Predictions of a model fitted to DFT for possibly hypothetical materials

| formula | space group | theory | result |
|---|---|---|---|
| C4Hf2F12 | No. 14 | ML-r²SCAN | high-frequency dielectric constant ε_∞ (r2SCAN) 2.3 |
| InBiS3 | No. 62 | ML-r2SCAN and r2SCAN+rVV10 | optical dielectric constant 9 |
| K2Na2Sb2O7 | P-3m1 | ML-r²SCAN | optical dielectric constant 3.0 |
| Mg3Be4ZnO8 | P21 | ML-r²SCAN | high-frequency dielectric constant ε_∞ (r2SCAN) 3.0 |
| DyCaB5O10 | P21/c | ML-HSE | optical dielectric constant 2.9 |
| NH4LiSeO4 | No. 33 | ML-r²SCAN | optical dielectric constant 2.5 |
| Ir3InTe2S3 | No. 19 | ML-r²SCAN | high-frequency dielectric constant ε_∞ (r2SCAN) 18 |
| Pu2LaNa3Te6 | No. 82 | ML-HSE | optical dielectric constant 6.6 |
| CuGeO3 | P21/c | ML-r²SCAN | optical dielectric constant 4.9 |
| MnAg4As2S6 | No. 14 | ML-r2SCAN and PBEsol+U | optical dielectric constant 9 |
| La4N2Te2S | No. 12 | ML-HSE | optical dielectric constant 7.3 |
| AgNaB2O4 | No. 4 | ML-HSE06, on the structure from r2SCAN | high-frequency dielectric constant (HSE06) 2.8 |
| Al2NP | P-4m2 | ML-r2SCANh | optical dielectric constant 6.0 |
| Pb2K5F13 | No. 12 | ML-r²SCAN | optical dielectric constant 2.1 |
| MoBr2N | P-4 | ML-HSE | optical dielectric constant 5.7 |
| CdNi2O3 | No. 9 | ML-HSE | optical dielectric constant 4.8 |
| ZrZn2GeN4 | No. 1 | ML-r²SCAN | optical dielectric constant 6.3 |
| ZrHfSrBaO6 | No. 4 | ML-HSE | optical dielectric constant 4.1 |
| Al2GaTlAs4 | No. 82 | ML-r²SCAN | high-frequency dielectric constant ε_∞ (r2SCAN) 11 |
| Cd5SSe4 | I-4m2 | ML-HSE | optical dielectric constant 5.9 |
| LiZnCl3 | C2/m | ML-HSE | optical dielectric constant 2.8 |
| CdH2Cl2 | P21/c | ML-r²SCAN | high-frequency dielectric constant ε_∞ (r2SCAN) 3.0 |
| TiLaKOF6 | No. 2 | ML-r²SCAN | high-frequency dielectric constant ε_∞ (r2SCAN) 2.5 |
| Rb2AsO3 | Cmce | ML-HSE06, on the structure from r2SCAN+U | optical dielectric constant 2.6 |
| LiLaSiC4N8 | No. 82 | ML-r²SCAN | optical dielectric constant 3.3 |
| CsGeSe2 | No. 2 | ML-r²SCAN | high-frequency dielectric constant ε_∞ (r2SCAN) 4.6 |
| CuY3SiSe7 | No. 173 | ML-r²SCAN | high-frequency dielectric constant ε_∞ (r2SCAN) 7.9 |
| BiGaO5C | No. 2 | ML-r2SCANh | optical dielectric constant 3.8 |
| In2ScSb2Cl3O6 | No. 9 | ML-r²SCAN | high-frequency dielectric constant ε_∞ (r2SCAN) 4.5 |
| WTiO4 | No. 31 | ML-HSE | optical dielectric constant 9 |
| double perovskite YSr2SbO6 | - | ML-HSE | optical dielectric constant 3.6 |
| PbZn4Pm6S14 | No. 5 | ML-r²SCAN | optical dielectric constant 6.9 |